Machine-learning estimates, not calculations

[ML-estimated r2SCAN+rVV10] Cmcm TaB(010) on I4/mmm Ba4As2O(101) (remark: this method failed a lab check: work of separation): work of separation W_sep = 1.5 J m⁻²
[ML-estimated r2SCAN+rVV10] fcc Au(111)/cubic LuRh2(100): work of separation W_sep = 3.3 J m⁻²
[ML-estimated r2SCAN+rVV10] Sr(001) on Ta-ended TaN(0001) (ε-TaN structure) (remark: this method has passed no lab check, and failed one on pairs that react): work of separation W_sep = 2.6 J m⁻²
[ML-estimated r2SCAN+rVV10] AlB2-type YbSi2(10-11)/hexagonal MoN(11-20): work of separation W_sep = 2.6 J m⁻²